Rough figures, taken from calculations and perturbed at random

The Mg_Hf-V_O associate in o-HfO2 [No. 29] was studied in approximate HSE06 (remark: the host may rearrange around Mg_Hf–v_O(+2); the host may rearrange around Mg_Hf(0)), where its association energy for Mg_Hf^× + V_O^•• -> (Mg_Hf-V_O)^•• (energy cost of separating the pair) equals 1.7 eV.
The C_Si-Ti_Si associate in 4H-SiC was studied in approximate HSE06, where its association energy for neutral defects (energy cost of separating the pair) equals -0.17 eV.
The Sb_Ge-Sn_Ge associate in diamond-cubic Ge was studied in approximate HSE06, where its association energy for Sb_Ge^• + Sn_Ge^× -> (Sb_Ge-Sn_Ge)^• (energy cost of separating the pair) equals -0.05 eV.
Within approximate HSE06, phosphorus hopping between interstitial positions in bixbyite In2O3 [No. 206] (q=+5) (remark: r2SCAN's barrier changed by -0.57 eV from the smaller supercell to the larger, so it may not be converged in the cell's size) is found to have a migration barrier for 3D diffusion of 2.07 eV.
Within approximate HSE06, the Ga_Zn-Li_Zn associate in InGaZnO4 [No. 10] (ordered alloy) is found to have an E(0/+) - E_VBM of 0.31 eV.
Within approximate HSE06, P on N's site next to a vacancy of N in wurtzite GaN [P63mc] is found to have an E(0/+) - E_VBM of 2.93 eV.
The Ge_Ga-Zr_Ga associate in monoclinic Ga2O3 was studied in approximate HSE06, where its association energy for Fermi level at the conduction band minimum (energy cost of separating the pair) equals -0.38 eV.
The La_Hf-La_Zr associate in HfZrO4 [No. 7] (ordered alloy) was studied in approximate HSE06, where its association energy for neutral defects (energy cost of separating the pair) equals 0.49 eV.